Throughout this document, values are a machine-learned model's estimates of what the named functional would produce, not calculations or measurements. Some random noise has been added.

The predicted relaxed work of separation (cost per unit area of detaching the film, with the impurity on the more favourable face) for an interface holding N at an areal density of 10.0 nm^-2 between Ag (111) and Sr₂TiO₄ (001) (remark: not checked against measurements), using ML-predicted r²SCAN, is 0.0 J/m2.
The full dissociation energy (cost of separating the cluster into a vacancy and individual dopants, all neutral) for a monovacancy with two N and two Si substituted in its first shell in Ge, according to ML-predicted HSE06, is about 2.6 eV.
With the ML-predicted r²SCAN functional, the film-substrate work of separation (including relaxation, with the impurity remaining on the surface where it is more stable) for a film of NiAl (110) on TiC (110) with Mn at a coverage of 1/4 ML at the interface (remark: not checked against measurements) works out to about 2.7 J/m2.
The overall cluster binding energy (all species neutral, positive when more stable than the fully separated parts) that ML-predicted HSE06 assigns to a vacancy decorated with one C and two Sn on adjacent substitutional sites in Ge is about 1.13 eV.
Note that the ML-predicted HSE06 total association energy (energy released when the vacancy and all dopants come together, all species neutral) for the dopant-decorated vacancy Sb3SiV in Ge is 4.5 eV.
If you need the pair binding energy (positive means attraction) for neutral pair from neutral constituents for Si-site Nb next to Ge-site vanadium in zinc blende Si₀.₅Ge₀.₅ (chemically ordered alloy), ML-predicted HSE06 gives about 1.26 eV.
